README: all listed values are machine-learned estimates of what the stated method would give and should not be cited as calculations or measurements. Some random noise has been added.

For an interstitial Ta atom adjacent to substitutional Mn on the B site in BN (P63/mmc), we find the estimated HSE06 defect binding energy (pair and separate parts all uncharged, positive means bound) to be about 2.6 eV.
Q: What is the estimated HSE06 stepwise interstitial binding energy for an extra Ta atom between lattice sites added to a complex of one vacancy and one Se on adjoining lattice sites in germanium (remark: all defects neutral)? A: 2.87 eV.
For a single Si atom replacing Ge placed at the MoAl5 (relaxed from COD 1522874)-on-Ge(111) interface (remark: an idealized interface), the bulk-to-interface segregation energy expected from estimated r2SCAN is about 0.4 eV.
The relaxed work of separation (cost per unit area of detaching the film, with the impurity on the more favourable face) that estimated r2SCAN assigns to Ag(111) on fluorite-type CoSi2(111) with Mg at a dose of 9.4e14 cm^-2 where the two meet (remark: not checked against measurements) is 1.9 J/m².
Checked the estimated r2SCAN segregation energy (best interface site versus semiconductor bulk, negative values favour pile-up) for Cu3Se2 on Si(001) with one Zr atom in an interstitial position at the interface (remark: an idealized interface) and got -3.1 eV.
For reference, the estimated HSE06 neutral-pair binding energy for Pd occupying one Si site next to Pd on the Si sublattice in SiGe, ordered as zinc blende (the real alloy is random) is 0.8 eV.
